Estimated by a model fitted to DFT

* monoclinic HfO2 (P21/c), nearest-neighbour pair of S on the O sublattice and substitutional Re on the Hf site: ML-HSE06 (remark: shallow levels aren't counted) +7/+5 level relative to the VBM 0.92 eV
* bixbyite In2O3, Sn on the In sublattice directly beside a single Na atom replacing In: ML-HSE06 (remark: shallow levels aren't counted) ε(0/-1) − E_V 0.73 eV
* MgO (Fm-3m), Ba-on-Mg substitution next to B at a site normally held by Mg: estimated HSE06 (remark: shallow levels aren't counted) transition level for +1/0 relative to the VBM 5.75 eV
* beta-Ga2O3, Zn replacing a Ga atom next to an extra, interstitial O atom: ML-estimated HSE06 (remark: shallow levels aren't counted) location of ε(+1/0) above the valence band edge 0.8 eV